Surrogate-model predictions

ML-predicted HSE06 predicts that the Be_Si-Lu_Si pair in beta-Si3N4 (P63/m) has a complex binding energy, Be_Si(-1) + Lu_Si(0) → Be_Si–Lu_Si(-1) of 1.22 eV.